Estimates, from a fitted model

For each compound: ML-estimated band-gap energy [eV]; ML-estimated static dielectric constant
Br0.4I1.6O7 | 3.06 7.6
SrZn2Si2O7 (No. 36) | 5.42 8.6
Bi2ZnTe0.08S3.92 | 1.23 45.5
Cd0.2Al0.48In1.92Ag0.4Te4 | 0.93 12.5
Na2CdBr2O (No. 62) | 3.65 8.4
Sr0.4Ba0.6NiO2 | 1.56 18.8
Cu3NbTe3.66Se0.34 | 1.37 9.3
LiSb | 0.57 21.8
Ag2WS4 | 2.11 6.8
NaZn4Al5S12 | 3.56 8.8
RbTb9(Cd2Se9)2 | 1.90 13.3
Ag0.4Cs0.6Zn2AlTe4 | 2.08 9.5
La5Cu6.33S6.92V0.08O4 | 1.95 19.5
SnEuTe1.6S2.4Hg | 1.61 15.0
Hf0.95Cr0.05CoF6 | 4.00 6.0
EuCdSiS4 | 2.64 10.1